Estimates, from a fitted model

For each compound: ML-estimated linear expansion coefficient [10⁻⁶/K]; ML-estimated volume per atom [Å³ per atom]; ML-estimated highest phonon frequency [THz]; ML-estimated incompressibility [gigapascals]
TiFe2Pd is 11.7, 13.52, 8.30, 164
LaIn3B4O12 is 7.9, 11.18, 39.7, 149
O0.0995S1.8905Ti is 17.2, 18.93, 12.8, 46.7
Sc4C3O12 is 8.1, 11.05, 47.7, 116
CsSc(WO4)2 [C2/c, no. 15] is 9.6, 17.05, 29.6, 47.9
Ni3Ga2(SiO4)3 is 7.8, 9.60, 29.6, 189
InSe2Au is 6.2, 26.3, 6.24, 45.9
Ba3WN4 is 12.7, 20.5, 26.5, 66
Mn0.95Zn0.05O [Fm-3m, no. 225] is 12.4, 11.08, 10.8, 151
KMo2AsO9 is 18.9, 14.77, 31.1, 38.1
Ag0.63Te2Au0.37 is 16.1, 27.6, 4.84, 40.0
O2Se0.15Te0.85 [P43212] is 17.4, 14.71, 24.6, 51
rubidium tetrathiophosphate is 33.7, 30.1, 17.7, 18.0
BaSr1.94Ca0.06MgGe2O8 is 11.7, 14.07, 24.9, 97
Te2FePtSn2 [I-42d, no. 122] is 13.4, 23.0, 6.57, 78
Dy4Ge3O12 is 5.0, 13.62, 25.5, 128
LiDySi is 12.9, 19.82, 10.9, 65
Ba2NCl is 17.0, 27.5, 10.4, 43.2
MgRuGe2O7 is 6.1, 11.49, 27.4, 121
K2Sr2Si2O7 is 13.6, 15.47, 28.8, 67
YbNa2 is 43.8, 40.3, 4.45, 10.5
Fe1.78Rh0.22 is 11.5, 12.38, 9.42, 154
CsFeTe4 is 26.5, 36.5, 7.12, 16.6
lithium disulfide is 25.1, 16.98, 15.5, 31.8